formula  space group  system  theory  result
cubic ordered NiSn₀.₅Si₀.₅  No. 225  (110) surface plane  an ML model of the study of adsorption in HSE06+D4 (starting from r2SCAN's structures)  ΔE_ads(COOH) at the HSE06-D4 level -1.10 eV
monoclinic Sr₁₄EuSn₈Pd₁₄Au  No. 8  (010) surface plane  ML-RPBE  ΔE_C (RPBE) 3.31 eV
tetragonal Y₆AlSe₃S₂  No. 107  (110) surface plane  ML-RPBE  ΔE_C (RPBE) 2.54 eV
triclinic Bi₁₇W₃O₃₄  No. 1  (121) surface plane  ML-DFT-r2SCAN  E_ads(H) from r2SCAN -0.43 eV